Surrogate-model predictions

crystal; functional; remark; work of separation [J/m²]
cubic MgCu2(111)/rhombohedral RbPrSe2(10-14); estimated r2SCAN+rVV10; this method failed a lab check: work of separation; 1.02
hexagonal Er(0001)/orthorhombic Al2TiO5(010); estimated r2SCAN+rVV10; this method failed a lab check: work of separation; 2.33